Estimates for ideal, clean interfaces

## FePt(001) [P4/mmm]/Co₂Al₉(001) [P2₁/c]
surrogate r2SCAN+rVV10 results
W_sep: 4.91 J/m2

## Nb₂AlC(0001) [P6₃/mmc]/Nb₆C₅(111̄) [C2/m]
surrogate r2SCAN+rVV10 results
W_sep: 4.19 J/m2